compound; theory; remark; electron barrier [eV]
Dy0.6Ba0.4O1.7/gallium nitride interface; ML-r2SCAN with hybrid band edges; "a learned potential made the glass; this method failed a lab check; 4f levels left out"; 1.51